| compound | space group | case | method | remark | result |
|---|---|---|---|---|---|
| amorphous germanium-antimony-selenium (26 at.% Ge, 33 at.% Sb and 41 at.% Se) | - | - | ML-r2SCAN+rVV10 | a learned potential made the glass | modulus of elasticity 27.4 GPa |
| RhGeTe | Pbca, orthorhombic | substitutional antimony impurity at the tellurium site, in the growth that favours it most | ML-r2SCAN with HSE06 band edges | further charges may be stable | formation energy with the Fermi level at midgap 0.46 eV |
| VCoSi/BP(110) Schottky junction | - | - | ML-r2SCAN with HSE06 band edges | this method failed a lab check | electron barrier height 1.30 eV |
| interface of Si with In₀.₆₈₇₅Ga₀.₃₁₂₅As₀.₅₆₂₅Sb₀.₄₃₇₅, coherently strained to (001)-oriented GaAs₀.₃₁₂₅Sb₀.₆₈₇₅ | - | - | ML-HSE06 + spin-orbit coupling | this method failed a lab check | VBO (Si relative to In₀.₆₈₇₅Ga₀.₃₁₂₅As₀.₅₆₂₅Sb₀.₄₃₇₅) -0.32 eV |
| Mn(SO₄)F | C2/c, monoclinic | - | ML-hybrid DFT (HSE06) | - | estimated VBM–CBM gap 2.86 eV |
| HfSiS/1L-WSSe (S side down) | - | - | ML-r2SCAN+rVV10 | - | unrelaxed work of separation W_sep 0.29 J/m^2 |
| Ca₄Ga₂GeAsS₃ | R3̄m, rhombohedral | (101̄7) surface | ML-r2SCAN+D4 | - | specific surface energy 0.74 J/m^2 |
| intermetallic Mg₂PtIn₃ | Cm, monoclinic | (201) surface | ML-RPBE | - | carbon adsorption energy calculated with the RPBE functional 3.69 eV |
| Na₂S(110)/Ge(110) interface, fit 2 | - | - | ML-r2SCAN+rVV10 | this method failed a lab check | interfacial work of separation 0.90 J/m^2 |
| Sr₆Ca₃Ti₃Si₄O₂₄ | I4̄2m, tetragonal | - | ML-r2SCAN+rVV10 | - | hole mass 3.5 m_0 |
| magnesium telluride MgTe | F4̄3m, cubic | interchange of one Mg atom and one Te atom, charge: 0 | ML-r2SCAN+rVV10 | - | E_f (close antisite pair) 7.58 eV |
| strontium yttrium manganese sulfide SrYMnS₄ | P1̄, triclinic | hydrogen interstitial, in the growth that favours it most | ML-r2SCAN with HSE06 band edges | further charges may be stable | formation energy with the Fermi level at midgap 0.77 eV |
| Li₃As₂Pd₃I₁₂O₃₉ | P1̄, triclinic | - | ML-r2SCAN+rVV10 | - | electron band mass 7.4 m_0 |
| intermetallic BaNi₅Co₇ | Imm2, orthorhombic | - | ML-DFT (r2SCAN) | - | incompressibility 140 GPa |
| Sc4Ta4ZnCoNiPo | I422 | (211) surface | ML-RPBE | - | hydrogen adsorption energy calculated with the RPBE functional -0.92 eV |
| MgIr4O8 | R-3m | - | ML-hybrid DFT (HSE06) | - | estimated VBM–CBM gap 0.00 eV |
| scandium niobium nitride Sc₇NbN₈ | Fm3̄m, cubic | (331) surface | an ML model of the study of adsorption in HSE06 (starting from r2SCAN's structures) | - | E_ad of S using HSE06 -1.87 eV |
| Sr4Si2TeS4O3 | P-1 | - | ML-r2SCAN+rVV10 | - | hole mass 1.38 m_0 |
| SrSnS3 | Pnma | Mn on Sn's site | ML-r2SCAN with HSE06 band edges | further charges may be stable | (0/-) level relative to the valence band maximum 0.98 eV |
| amorphous indium-germanium-selenium (8 at.% In, 4 at.% Ge and 88 at.% Se) | - | - | ML-r2SCAN+rVV10 | a learned potential made the glass | modulus of elasticity 14.9 GPa |
| K₂Se₃(110)/CoBS₂(110) (I4̄2d) heterojunction | - | - | ML-r2SCAN+rVV10 with HSE06 band edges | - | VBO (K₂Se₃ relative to CoBS₂) 0.20 eV |
| intermetallic Rh₅Pt₄Ag | P4/mmm, tetragonal | - | ML-DFT (r2SCAN) | - | incompressibility 241 GPa |
| Sr6TeS5 | C2/m | - | ML-r2SCAN+rVV10 | - | hole mass 0.86 m_0 |
| Cs3SnTe3 | R-3 | - | ML-DFT (r2SCAN) | - | shear modulus μ 5.6 GPa |